ML-r²SCAN gives BaC2 [I-4m2] a m_h of 2.68 mₑ.
ML-r²SCAN predicts that Y6Ge3S14 [P3] has a m_h of 4.4 mₑ.
ML-r²SCAN+rVV10 predicts that KNa3SrCa3As2P2 [P4mm] has a m_h of 1.02 mₑ.
ML-r²SCAN+rVV10 gives Sn2Nb2O7 [P2_1] a m_h of 1.87 mₑ.
ML-r²SCAN gives Y3ScO6 [Ia-3] a m_h of 3.6 mₑ.
ML-r²SCAN+rVV10 gives K2SnCl4 [Cmmm] a m_h of 4.5 mₑ.
ML-r²SCAN gives SrCr2S4 [P2_1/m] a m_h of 1.92 mₑ.
ML-r²SCAN+rVV10 predicts that Rb5Tl15H4F16 [Pc] has a m_h of 2.15 mₑ.
ML-r²SCAN+U predicts that Co6(PO4)4·H2O [Cc] has a m_h of 16.5 mₑ.
ML-r²SCAN+rVV10 gives K2SrUTe4 [P2/m] a m_h of 1.46 mₑ.
ML-r²SCAN gives Ba2ScPaO6 [Fm-3m] a m_h of 1.47 mₑ.
ML-r²SCAN gives BaYZn3GaO7 [P6_3mc] a m_h of 3.02 mₑ.
ML-r²SCAN gives SiF4 [I-43m] a m_h of 11.6 mₑ.
ML-r²SCAN+rVV10 gives C6H8O6Pa [P-1] a m_h of 6.8 mₑ.
ML-r²SCAN+U+rVV10 gives Na2Mn2(Te2O4)(SO3)2·2H2O [C2/c] a m_h of 10.6 mₑ.
ML-r²SCAN predicts that BaSbF5 [Pbcm] has a m_h of 5.2 mₑ.
ML-r²SCAN+U predicts that FeVSi2O6 [Pna2_1] has a m_h of 26.2 mₑ.
ML-r²SCAN+U+rVV10 predicts that Na15Cr4I2Br25 [P1] has a m_h of 9.5 mₑ.
ML-r²SCAN predicts that Rb3BiIr2O6 [P-3m1] has a m_h of 1.43 mₑ.
ML-r²SCAN gives Ac6RuO12 [R-3] a m_h of 6.1 mₑ.
ML-r²SCAN gives AgTaO3 [Pnma] a m_h of 3.6 mₑ.
ML-r²SCAN gives KMgF3 [Pm-3m] a m_h of 4.3 mₑ.
ML-r²SCAN predicts that AlNbO4 [Pbcn] has a m_h of 2.25 mₑ.
ML-r²SCAN+rVV10 gives Mg8Cd4Fe3Te15 [Fmm2] a m_h of 4.9 mₑ.